Estimates, from a fitted model

Columns: ML-estimated refractive index n; ML-estimated thermal conductivity [W/(m K)]; ML-estimated shear modulus [gigapascals]
LiBrO3: 1.7 1.43 19.4
Mg0.75Zn0.25V2O6: 2.1 3.12 37.2
Cs2BeF4: 1.4 1.01 10.0
Ce3B2P5: 3.5 3.36 48.6
RbZrGaS4: 2.3 1.22 16.0
Ca2LuTaO6: 2.0 2.72 85
TiIn2O5: 2.2 4.37 71
KGaS2: 2.0 2.77 14.3